Rough figures, taken from calculations and perturbed at random

Within approximate HSE06, the C_O substitutional defect as a nearest neighbour of one La atom in place of a host Hf atom in HfZrO4 (space group Pc) (an ordered alloy) is found to have an energy lowering upon pairing, C_O(0) + La_Hf(-1) → C_O–La_Hf(-1) of 0.46 eV.

Within approximate HSE06, Mg on Hf's site in monoclinic HfO2 (space group P21/c) (remark: the host may rearrange around Mg_Hf(+2); the host may rearrange around Mg_Hf(+1)) is found to have a +2/+1 ionization level above the VBM of 0.93 eV.

Within approximate HSE06, Ga on Al's site next to Si on Al's site in corundum (Al2O3) is found to have a charge-conserving binding energy for Ga_Al(0) + Si_Al(-1) → Ga_Al–Si_Al(-1) of 0.18 eV.

Interstitial F beside a F_i interstitial in low quartz (SiO2) was studied in approximate HSE06 (remark: the host may rearrange around F_i–F_i(0); F_i can rearrange into a lower defect), where its energy released by the reaction F_i(0) + F_i(0) → F_i–F_i(0) equals 2.04 eV.

The Ga-on-Si substitution in the first coordination shell of substitutional Mg on the Si site in 4H-SiC (space group P63mc) was studied in approximate HSE06, where its distance of the -2/-3 level below the conduction band equals 1.41 eV.

Within approximate HSE06, Si on the Ga sublattice with one As atom in place of a host N atom as its nearest neighbour in wurtzite GaN is found to have a neutral complex dissociation energy of -0.26 eV.

C on Si's site next to N on Si's site in diamond cubic Si (space group Fd-3m) was studied in approximate HSE06, where its fixed-charge binding energy for C_Si(0) + N_Si(0) → C_Si–N_Si(0) equals 0.71 eV.